Estimates for ideal, clean interfaces

Within ML-r²SCAN+rVV10, RbLuS$_2$(10$\bar{1}$1) [R$\bar{3}$m]/MgAl$_2$C$_2$(10$\bar{1}$1) [P$\bar{3}$m1] is found to have a work of separation of 0.57 J/m². Within ML-r²SCAN+rVV10, FeRh(100) [Pm$\bar{3}$m]/CsCuO(010) [Cmcm] (remark: this method failed a lab check: work of separation) is found to have a work of separation of 0.54 J/m².